Surrogate-model predictions

According to ML-predicted r²SCAN+rVV10, tetragonal NbAs(001)/cubic ZrC(100) has a work of interfacial separation of 5.24 J m⁻². According to ML-predicted r²SCAN+rVV10, orthorhombic Ta₃S₂(010)/rutile IrO₂(101) has a work of interfacial separation of 0.54 J m⁻².